At the ML-r2SCAN+rVV10 level, FrCs₂Ba₃Ag₃F₁₂ [#11] shows an effective mass of electrons of 0.66 m_0.
According to ML-r²SCAN, glassy Si₂₈.₂Y₆.₂O₆₅.₆ (remark: a learned potential made the glass) has an estimated band gap including tail states of 4.84 eV.